Rough figures, taken from calculations and perturbed at random

{"compound": "monoclinic ZrO2", "system": "Ti replacing a Zr atom beside N at an O site", "method": "approximate HSE06", "binding energy of the pair in charge state +4 [eV]": 0.65}
{"compound": "ferroelectric orthorhombic HfO2", "system": "Y-on-Hf substitution and substitutional Si on the Hf site side by side", "method": "approximate HSE06", "binding energy for Si_Hf(-2) + Y_Hf(-1) → Si_Hf–Y_Hf(-3) [eV]": -0.29}